None of the values below was calculated or measured; each is a machine-learned estimate of what the named method would yield. Some random noise has been added.

In this work, the binding energy (neutral pair relative to its separate neutral parts, positive if bound) for As at a site normally held by Sc directly beside F at an interstitial site in Sc2O3 at the surrogate HSE06 level is 4.0 eV.
The neutral binding energy (referenced to the two isolated neutral defects, positive if pairing is favoured) that surrogate HSE06 assigns to Pd substituting for Zn next to one Co atom in place of a host Zn atom in ZnTe is 1.0 eV.
Q: What is the surrogate HSE06 neutral-state binding energy for the In-on-Ga substitution directly beside O at an interstitial site in β-Ga2O3? A: 0.24 eV.
This section concerns a complex of one Ru atom in an interstitial position and a single Zr interstitial at nearest-neighbour separation in AlAs (F-43m), whose binding energy (separated minus paired, all defects neutral) in surrogate HSE06 is 1.9 eV.
Result for a defect pair in Ga2O3 with the N_i defect next to As at a site normally held by O, surrogate HSE06 level, neutral binding energy (referenced to the two isolated neutral defects, positive if pairing is favoured): 1.27 eV.
Surrogate HSE06 predicts the pairing energy (isolated neutral defects minus neutral pair, positive if bound) for the 1NN complex of the Mo_i defect with one Fe atom in an interstitial position in CeO2 to be about 1.03 eV.
The neutral complex binding energy obtained with surrogate HSE06 for Bi at a site normally held by O next to the Au_i defect in hexagonal La2O3 is about 1.46 eV.
Result for quartz-type GeO2 containing the V_O defect and substitutional Fe on the Ge site as nearest neighbours (remark: all defects neutral), surrogate HSE06 level, pairwise binding energy: about 2.4 eV.
Estimated binding energy (drop in energy from two distant neutral defects to one neutral pair) for the nearest-neighbour configuration of Ge occupying one Cd site and F substituting for Te in CdTe (surrogate HSE06): 1.4 eV.
Our surrogate HSE06 estimate of the pair binding energy (energy of the isolated neutral defects minus that of the neutral pair) for a pair of adjacent defects in TiO2 (P42/mnm) comprising Ni at a site normally held by Ti and substitutional N on the O site is 0.8 eV.
We consider the Co_In substitutional defect adjacent to a single Mn interstitial in zinc-blende InP, for which the surrogate HSE06 association energy (energy released on pairing, with all species neutral) is 1.67 eV.
If you need the pair binding strength (energy by which the neutral pair lies below its separate neutral constituents) for the product of one Cr atom in an interstitial position falling into the V_Zn defect in ZnTe (F-43m), surrogate HSE06 gives 3.9 eV.
